Estimated by a model fitted to DFT

3C-SiC, Ge on Si's site next to interstitial F
functional: estimated HSE06
binding energy for all-neutral constituents: -0.02 eV

HfO2 (Pca21), first-neighbour pair formed by an interstitial Cu atom and an empty Hf lattice site
functional: estimated HSE06
binding energy (positive if they attract) (v_Hf(-2) + Cu_i(+1) → v_Hf–Cu_i(-1)): 3.93 eV